Machine-learning estimates, not calculations

Within ML-predicted HSE06, the Y_Ge-V_Ge pair carrying total charge 0 in Ge (diamond-cubic) is found to have a migration barrier of 2.04 eV.
Fe occupying one Hf site as a nearest neighbour of one O atom in an interstitial position in HfZrO4 (Pc) (an ordered alloy) was studied in ML-estimated HSE06, where its fixed-charge binding energy for Fe_Hf(-1) + O_i(-2) → Fe_Hf–O_i(-3) equals 0.05 eV.
Within ML-estimated HSE06, As on Y's site next to interstitial Mn in cubic Y2O3 (Ia-3) (remark: shallow levels aren't counted) is found to have a thermodynamic charge transition level (+2/+1) from the valence band of 2.6 eV.
Substitutional B on the In site with Ge on the In sublattice as its nearest neighbour in bixbyite In2O3 was studied in ML-predicted HSE06 (remark: shallow levels aren't counted), where its +2/+1 ionization level above the VBM equals 0.58 eV.
Within ML-HSE06, Ge_i with charge +2 in ZnSe (F-43m) (zinc-blende) is found to have a migration energy of 0.91 eV.
The As_O-Si_Hf complex in baddeleyite-type HfO2 was studied in estimated HSE06 (remark: shallow levels aren't counted), where its charge transition level (+5/+3) below the conduction band minimum equals 3.98 eV.
As in place of one Al atom paired with C substituting for O in rhombohedral LaAlO3 was studied in estimated HSE06, where its binding energy (attraction positive) for As_Al(+2) + C_O(-1) → As_Al–C_O(+1) equals 1.75 eV.
Within ML-predicted HSE06, the V_S-Ni_i pair in zinc-blende ZnS is found to have an energy gain upon v_S(-1) + Ni_i(0) → v_S–Ni_i(-1) of 1.21 eV.
An interstitial Na atom with substitutional Ge on the Ga site as its nearest neighbour in β-Ga2O3 was studied in surrogate HSE06 (remark: shallow levels aren't counted), where its +2/0 level, VBM-referenced equals 4.03 eV.
Mg on interstitial sites in charge state +2 in ZnTe (zinc-blende) was studied in surrogate HSE06, where its migration barrier equals 0.73 eV.
Ti on In's site next to a vacancy of Ga in InGaZnO4 (P2/m) (an ordered alloy) was studied in surrogate HSE06 (remark: shallow levels aren't counted), where its (-1/-2) level measured from the valence band maximum equals 1.35 eV.
Within ML-HSE06, a vacancy of Si next to interstitial Cu in α-quartz SiO2 is found to have a binding energy at E_F = mid-gap of 4.48 eV.